A fitted model's guesses for possibly hypothetical materials

compound & symmetry & case & method & remark & result \\
\hline
V(110) on AlF3(10−10) (rhombohedral trifluoride structure) & - & - & ML-r2SCAN+rVV10 & this method failed a lab check & work of interfacial separation per unit area 1.06 J/m^2 \\
Au contact to GaAs(100) & - & - & ML-r²SCAN & - & interfacial energy γ 0.59 J/m^2 \\
Si0.03125Ge0.96875/Si0.59375Ge0.40625 on Ge(001) & - & - & ML-HSE06+SOC & this method failed a lab check & barrier height for electrons going from Si$_{0.03125}$Ge$_{0.96875}$ to Si$_{0.59375}$Ge$_{0.40625}$ -0.44 eV \\
amorphous Al75B17Y8 oxynitride with 7% N & - & - & ML-r2SCAN+rVV10 & a learned potential made the glass & density 3.20 g/cm3 \\
Ca2TcIrS6 & P21/c & - & ML-r²SCAN & - & estimated electronic band gap 0.63 eV \\
cubic BaSe(100)/wurtz-stannite AgCd$_{2}$GaS$_{4}$(100) heterostructure, fit 2 & - & - & ML-r2SCAN+rVV10 with HSE06 band edges & - & barrier height for holes going from BaSe to AgCd$_{2}$GaS$_{4}$ 0.12 eV \\
monoclinic Y$_{2}$SiS$_{5}$ & P2$_{1}$/c, No. 14 & F incorporated on the S sublattice (F$_{S}$) & ML-r2SCAN+rVV10 with HSE06 band edges & further charges may be stable & ε(0/1−) − E$_{v}$ 3.01 eV \\
orthorhombic CaRh$_{2}$Si$_{2}$ & Fddd, No. 70 & - & ML-GGA-PBEsol & - & elastic shear modulus 45.6 GPa \\
amorphous Fe48Ti15B37 & - & - & ML-r²SCAN & a learned potential made the glass & ΔE$_{form}$ -0.16 eV/atom \\
Rb2PtHg & P-3m1 & Pt and Rb on each other's sites, charge: 0 & ML-r²SCAN & - & formation energy of a pair of neighbouring anti-site defects 3.10 eV \\
orthorhombic Sr$_{2}$GeO$_{4}$ & Ama2, No. 40 & Br incorporated on the O sublattice (Br$_{O}$) & ML-HSE & further charges may be stable & ε(0/1−) − E$_{v}$ 4.02 eV \\
rhombohedral CdZn(CO$_{3}$)$_{2}$ & R-3, No. 148 & - & ML-r2SCAN+rVV10 & - & elastic shear modulus 44.6 GPa \\
amorphous Ta52Ge31Al17 oxide & - & - & ML-r2SCAN+rVV10 & a learned potential made the glass & elastic modulus 81 GPa \\
tetragonal WFeNi$_{2}$ & I-4m2, No. 119 & (001) surface & ML-r²SCAN & - & surface energy σ 2.84 J/m^2 \\
amorphous Si97La3 oxynitride with 12% N & - & - & an ML model of a learned potential & - & density 2.46 g/cm3 \\
tetragonal Hf$_{3}$Si$_{2}$(111)/cubic BaO(100) junction & - & - & ML-r2SCAN+rVV10 & this method failed a lab check & interface separation energy 1.62 J/m^2 \\